Calculated results with some random noise added

At the approximate HSE06 hybrid DFT level, B on Ge's site next to N on Ge's site in diamond-cubic Ge (Fd-3m) shows a binding energy (positive if they attract) (B_Ge(-1) + N_Ge(+1) → B_Ge–N_Ge(0)) of 0.25 eV. At the approximate HSE06 hybrid DFT level, the Ge_Ga-N_i associate in hexagonal gallium nitride shows a binding energy (positive if they attract) (between neutral defects) of 2.29 eV. According to approximate HSE06 hybrid DFT, the C_B-S_N associate in zinc blende boron nitride (remark: C_B–S_N(-2) can rearrange into a lower defect; C_B–S_N(-2) has rearranged away from the named sites; C_B–S_N can rearrange into a lower defect) has a binding energy (positive if they attract) (C_B(-1) + S_N(+1) + 2 e⁻ → C_B–S_N(-2)) of 1.83 eV. At the approximate HSE06 hybrid DFT level, the F_O-V_O associate in rutile tin dioxide (P42/mnm) shows a binding energy (positive if they attract) (F_O(+1) + v_O(0) → F_O–v_O(+1)) of 0.25 eV. At the approximate HSE06 hybrid DFT level, the Cl_O-Nb_Zr associate in m-zirconium dioxide shows a binding energy (positive if they attract) (Cl_O(+1) + Nb_Zr(+1) → Cl_O–Nb_Zr(+2)) of -0.36 eV. At the approximate HSE06 hybrid DFT level, B on Si's site next to P on C's site in 4H-SiC (P63mc) (remark: B_Si–P_C(0) can rearrange into a lower defect) shows a binding energy (positive if they attract) (between neutral defects) of 4.66 eV. According to approximate HSE06 hybrid DFT, the H_i-H_i associate in wurtzite aluminum nitride (P63mc) has a binding energy (positive if they attract) (Fermi level at mid-gap) of 0.68 eV. At the approximate HSE06 hybrid DFT level, Cu on Ga's site next to Ga on As's site in zinc-blende GaAs (F-43m) (remark: Cu_Ga–Ga_As can rearrange into a lower defect) shows a binding energy (positive if they attract) (Cu_Ga(-1) + Ga_As(-1) → Cu_Ga–Ga_As(-2)) of 0.68 eV.